BAsO3Se [R3], (01-12) surface plane, from the bulk band edges
functional: ML-HSE06 hybrid DFT
E_vac − E_VBM: 7.2 eV

ScNaS2 [R-3m], (10-14) surface plane, from the bulk band edges
functional: ML-HSE06 hybrid DFT
E_vac − E_VBM: 5.8 eV

Ba4As2Te [P-4], (201) surface plane, from the bulk band edges
functional: ML-r2SCAN+rVV10
E_vac − E_VBM: 3.3 eV

ordered Mg0.4Cd0.2Zn0.4S [I-4m2], (1110) surface plane, from the bulk band edges
functional: ML-HSE06 hybrid DFT
E_vac − E_VBM: 6.8 eV

C14H10BrNS [P-1], (121) surface plane, from the bulk band edges
functional: ML-HSE06 hybrid DFT
E_vac − E_VBM: 5.9 eV

Pb2GaTaO6 [R3], (11-20) surface, from the bulk band edges
functional: ML-HSE06 hybrid DFT
E_vac − E_VBM: 6.9 eV

Cu2CaO3 [Cmmm], (101) surface plane, from the bulk band edges
functional: ML-r2SCAN meta-GGA
E_vac − E_VBM: 4.6 eV

Mg7GeP9O7 [P-1], (110) surface plane, from the bulk band edges
functional: ML-HSE06 hybrid DFT
E_vac − E_VBM: 4.8 eV

Ba2InV3O11 [P21/c], (010) surface, from the bulk band edges
functional: ML-HSE06 hybrid DFT
E_vac − E_VBM: 8.1 eV

Ba2Ta6O21Se2 [C2/m], (201) surface plane, from the bulk band edges
functional: ML-HSE06 hybrid DFT
E_vac − E_VBM: 8.3 eV

SnO2 [Fm-3m], (331) surface, from the bulk band edges
functional: ML-HSE06 hybrid DFT
E_vac − E_VBM: 8.4 eV

Zn2Si3O8 [P4332], (111) surface plane, from the bulk band edges
functional: ML-r2SCAN meta-GGA
E_vac − E_VBM: 7.4 eV

MnC2O4 [P21/c], (110) surface plane, from the bulk band edges
functional: ML-r2SCAN+U
E_vac − E_VBM: 6.8 eV

Ba6Si2Ge2N2O3 [P63mc], (10-11) surface, from the bulk band edges
functional: ML-HSE06 hybrid DFT
E_vac − E_VBM: 2.4 eV

Bi2Ce2O7 [C2/m], (010) surface, from the bulk band edges
functional: ML-HSE06 hybrid DFT
E_vac − E_VBM: 5.8 eV

AlCoLa2O6 [R-3], (10-14) surface plane, from the bulk band edges
functional: ML-r2SCAN+U
E_vac − E_VBM: 6.5 eV